ML-DFT-r2SCAN gives CaCo<sub>2</sub>O<sub>4</sub> (Fd-3m) an average LTC at room temperature excluding isotope scattering, from r2SCAN Boltzmann transport calculations of 20.4 W/(m·K).
ML-DFT-r2SCAN predicts that Fr4Ca3H10 (Cmce) (at 300 K) has a lattice thermal conductivity κ<sub>pure</sub> of isotopically pure material of 1.71 W/(m·K).
ML-DFT-r2SCAN predicts that AgAlMg<sub>2</sub>Te<sub>4</sub> (I-42m) has an average LTC at room temperature excluding isotope scattering, from r2SCAN Boltzmann transport calculations of 3.08 W/(m·K).
ML-DFT-r2SCAN gives BCl<sub>3</sub>In<sub>12</sub>O<sub>24</sub> (P2<sub>1</sub>/m) (calculated at 300 K) a lattice thermal conductivity κ<sub>pure</sub> of isotopically pure material of 2.39 W/(m·K).
ML-DFT-r2SCAN predicts that CdF<sub>3</sub> (Pnma) (calculated at 300 K) has a lattice thermal conductivity κ<sub>pure</sub> of isotopically pure material of 2.20 W/(m·K).
ML-r2SCAN+rVV10 gives HgMg<sub>3</sub>S<sub>4</sub> (Pmn2<sub>1</sub>) an average LTC at room temperature excluding isotope scattering, from r2SCAN Boltzmann transport calculations of 3.6 W/(m·K).
ML-DFT-r2SCAN predicts that CuNi<sub>2</sub>O<sub>8</sub>P<sub>2</sub> (P-1) (calculated at 300 K) has a lattice thermal conductivity κ<sub>pure</sub> of isotopically pure material of 9.9 W/(m·K).
ML-DFT-r2SCAN predicts that Ba3Hg5Sc2O11 (P-1) (at 300 K) has a lattice thermal conductivity κ<sub>pure</sub> of isotopically pure material of 2.30 W/(m·K).